Properties predicted by machine learning for possibly hypothetical materials (not calculations)

[an ML model of the study of a defect (r²SCAN, against HSE06's band edges)] Rh2SrSe4 in P21/m, interstitial Fe (remark: further charges may be stable): defect formation energy at mid-gap under the most favorable growth conditions = 1.77 eV